formula & method & remark & ρ [g/cm^3] \\
\hline
amorphous Ge0.53Si0.28Se0.19 & ML-r2SCAN+rVV10 & a learned potential made the glass & 4.43 \\